Estimates, from a fitted model

Columns: ML-estimated compression modulus [GPa]; ML-estimated volume per atom [Å³]; ML-estimated coefficient of thermal conductivity [W m⁻¹ K⁻¹]
Ca2ZnP2 = 59, 22.4, 3.09
LaMn0.6Ga0.4O3 = 160, 12.05, 2.87
AsO3 = 51, 12.95, 12.9
DyV2 = 80, 19.04, 8.2
K2Ca3Ag6Br2F24 = 40, 15.40, 0.52
Lu2Ir2Se7 = 79, 21.5, 2.89
CrH = 150, 7.24, 28.3
C4SI4O2 = 9, 26.5, 1.38
ErBi2 = 59, 28.9, 15.4
NH4As4O6Cl = 25, 13.14, 1.42
NaZrAgSi2O7 = 90, 12.92, 1.46
Ge0.03Si0.97C1.017B0.015 = 210, 10.46, 123
Ir5Se3 = 160, 16.95, 16.2
Ru6WO12 = 260, 10.55, 5.7
SbS = 27, 25.5, 1.44
Cr6AlSnC4 = 180, 10.89, 6.8
Ti3Mg4 = 64, 20.1, 18.8
Sr3Co2 = 18, 36.1, 3.83
Mn2C2O7 = 90, 10.27, 4.40
V1.78Ni2In1.22 = 150, 14.17, 4.60
DyMgSe3 = 57, 24.7, 1.43
Be4O7Se = 130, 9.62, 9.0
Tc5Ag3 (I4/mcm) = 190, 15.51, 34.6
EuH7C8S2N3O2 = 15, 12.93, 2.37